Task: estimate the ML-r2SCAN+U shifted to the HSE06 gap result for Lu$_{3}$Zn$_{9}$Cr$_{4}$F$_{24}$ (R3).
Answer: refractive index at 589 nm 1.72